Machine-learning estimates, not calculations

ML-estimated r2SCAN+rVV10 gives Pnma CaSnO3(010) on Fd-3m Si(100) a work of separation W_sep of 2.03 J m-2.
ML-estimated r2SCAN+rVV10 gives Cu(001) on top of Ta2O5(111) (remark: this method failed a lab check: a work of adhesion's change between two substrates) a work of separation W_sep of 1.04 J m-2.
ML-estimated r2SCAN+rVV10 predicts that an α-W(110)/InP(100) junction (remark: this method failed a lab check: work of separation) has a work of separation W_sep of 3.35 J m-2.
ML-estimated r2SCAN+rVV10 predicts that a MgB2(10-11)/ScSb(100) junction has a work of separation W_sep of 1.49 J m-2.
ML-estimated r2SCAN+rVV10 gives a VN(100)/hexagonal YSi2(10-10) junction a work of separation W_sep of 1.52 J m-2.
ML-estimated r2SCAN+rVV10 predicts that a PdCoO2(01-12)/Ti2InN(10-10) junction has a work of separation W_sep of 2.16 J m-2.
ML-estimated r2SCAN+rVV10 predicts that an ErMg(111)/Ca4As2O(101) junction (remark: this method failed a lab check: work of separation) has a work of separation W_sep of 1.41 J m-2.
ML-estimated r2SCAN+rVV10 gives a ZrTe(10-10)/α-W(111) junction a work of separation W_sep of 2.1 J m-2.
ML-estimated r2SCAN+rVV10 predicts that Fm-3m ThP(100) on C2/m Al2O3(100) (remark: this method failed a lab check: work of separation) has a work of separation W_sep of 0.57 J m-2.
ML-estimated r2SCAN+rVV10 gives a ThGe(100)/Re(10-10) junction a work of separation W_sep of 3.82 J m-2.
ML-estimated r2SCAN+rVV10 gives a ZrB12(100)/Tb(10-10) junction a work of separation W_sep of 4.17 J m-2.
ML-estimated r2SCAN+rVV10 gives a LaAsTe(100)/PbS(100) junction a work of separation W_sep of 0.92 J m-2.
ML-estimated r2SCAN+rVV10 gives an InGaP2(112) [zincblende (110)]/CdP2(100) junction a work of separation W_sep of 1 J m-2.
ML-estimated r2SCAN+rVV10 predicts that a Si3Ge(210) [diamond structure (310)]/LiF(100) junction has a work of separation W_sep of 0.39 J m-2.
ML-estimated r2SCAN+rVV10 predicts that Pm-3n Nb3Sn(100) on P4/nmm ThOTe(001) (remark: this method failed a lab check: work of separation) has a work of separation W_sep of 1.18 J m-2.
ML-estimated r2SCAN+rVV10 gives Pm-3m Sc3InN(110) on C2/c Ta6S(001) a work of separation W_sep of 3.37 J m-2.